Ca4NbAl2SbO12 (space group C2/m, monoclinic) by ML-HSE06 hybrid DFT → estimated band gap 4.82 eV